crystal  symmetry  case  theory  remark  result
intermetallic ZrFeGa5  No. 123  -  ML-r2SCAN  -  shear modulus 61 GPa
scandium titanium zinc nitride (Sc10Ti2Zn3N6)  No. 119  (112) facet  ML-r2SCAN  -  work function 3.07 eV
Na0.5K0.5SbO3/CaSnO3 heterojunction, strained to SrTiO3 (001)  -  -  an ML model of a dielectric-dependent hybrid + SOC  this method failed a lab check  electron barrier from the first layer into the second 2.80 eV
strontium molybdenum oxide (SrMo6O10)  No. 62  -  ML-r2SCAN+U  -  hole mass 6.4 m_e
Cu5Ni4Al  P-1  (201) surface  ML-r2SCAN  -  work function 4.90 eV
Zn2SnGeP4  No. 31  (230) facet, from the bulk band edges  ML-r2SCAN  -  ionization potential 5.26 eV
Lu(SeO3)Cl  No. 62  -  ML-r2SCAN  -  formation energy -2.21 eV/atom
monolayer WSSe (S side down) on NiSi2(110)  -  -  ML-r2SCAN+rVV10  -  unrelaxed work of separation 0.36 J/m²
cubic BaO(100)/cubic InP(100) junction, coincidence cell 2  -  -  ML-r2SCAN+rVV10 with HSE06 band edges  -  valence offset (film less substrate) -1.36 eV
amorphous Al13S87  -  -  ML-r2SCAN+D3  a learned potential made the glass  formation energy -0.23 eV/atom
Pd3B on AlAs(110)  -  -  ML-r2SCAN  -  interface energy 0.34 J/m²
β-Al2O3/β-Al0.25In0.25Ga1.5O3 on β-Ga2O3(−201)  -  -  an ML model of a dielectric-dependent hybrid + SOC  this method failed a lab check  electron barrier from the first layer into the second -1.60 eV
Sr3SiO5  No. 140  La-on-Sr substitution, Δμ at the growth limit of lowest defect ΔH_f  ML-r2SCAN with HSE06 band edges  further charges may be stable  formation energy with Fermi level in mid gap -0.53 eV
BiAs3Se6  No. 11  (10-1) facet  ML-r2SCAN+rVV10  -  surface energy 0.24 J/m2
Nb3Ir/Si(100) interface, with segregated In  -  -  ML-r2SCAN with HSE06 band edges  this method failed a lab check  electron barrier 0.44 eV
Sn2Ge4Te7  R-3m  -  ML-r2SCAN+rVV10  -  bulk modulus 36.6 GPa
CuBi8Al2S16F6  P3m1  -  ML-vdW-DF3-opt2  -  formation energy -0.99 eV/atom
titanium iron germanide (Ti2Fe3Ge)  No. 166  (01-15) facet  ML-r2SCAN  -  work function 4.09 eV
film of hexagonal CuI(0001)A on tetragonal PtS(112), coincidence cell 2  -  -  ML-r2SCAN+rVV10  this method failed a lab check  work of separation 0.97 J/m²
intermetallic Hf3FePd2  No. 123  -  ML-r2SCAN  -  shear modulus 47.6 GPa
amorphous Zr0.72Hf0.17Ta0.11O2.055  -  -  ML-r2SCAN  a learned potential made the glass  static dielectric constant 22.9
yttrium zirconium carbide (Y2ZrC2)  No. 164  (0001) facet  ML-r2SCAN  -  work function 3.87 eV
Mo2N(101)–NiAl(110) interface  -  -  ML-r2SCAN+rVV10  this method failed a lab check  work of separation 3.08 J/m²
a-ZrO2 with a crystalline YZrN2 overlayer, interfacial oxygen 4.5 nm⁻²  -  -  ML-r2SCAN  a learned potential made the glass; this method failed a lab check  effective work function 3.76 eV
amorphous Sb0.15Te0.34Se0.37S0.14  -  -  ML-r2SCAN+D3  a learned potential made the glass  formation energy 0.01 eV/atom
HfMg2Mn6Co2Sn3O22  No. 4  -  ML-r2SCAN+U  -  hole mass 6.6 m_e
intermetallic MnRhAl2  No. 139  -  ML-r2SCAN+rVV10  -  shear modulus 78 GPa
amorphous Ba0.8Ta0.2  -  -  ML-r2SCAN+rVV10  a learned potential made the glass  Young's modulus 17.6 GPa
β-Ga0.5Al1.5O3/β-Al0.25In0.25Ga1.5O3 heterojunction, strained to β-Al0.25Ga1.75O3 (−201)  -  -  an ML model of a dielectric-dependent hybrid + SOC  this method failed a lab check  hole barrier from the first layer into the second -0.49 eV
NbSe2–monolayer phosphorene interface  -  -  ML-r2SCAN+rVV10 with HSE06 band edges  this method failed a lab check  electron barrier 1.33 eV
LaPu2GaP5O15  R3  -  ML-r2SCAN  -  shear modulus 27.6 GPa
cadmium beryllium gallium sulfide (Cd31Be7Ga2S40)  No. 1  -  ML-r2SCAN+rVV10  -  bulk modulus 63 GPa